| Crystal | Symmetry | Method | Hole Frohlich coupling |
|---|---|---|---|
| TaTlLi2S4 | I-42m, No. 121 | ML-r²SCAN | 3.06 |
| Sn2CaSe3 | P-3m1, No. 164 | ML-r2SCAN+rVV10 and r2SCAN | 0.75 |
| Sc2Te3 | P2_1/m, No. 11 | ML-r²SCAN | 0.55 |
| DyLuCO | R-3m, No. 166 | ML-r²SCAN | 1.02 |
| Sr3Na2KP3O12 | P1, No. 1 | ML-r²SCAN | 14.5 |
| KAsO3 | R3c, No. 161 | ML-r²SCAN | 11.2 |
| Li3AlMo2O14V2 | P-1, No. 2 | ML-r²SCAN | 7.6 |
| NiBiBa2O6 | P6_3/m, No. 176 | ML-r²SCAN | 2.82 |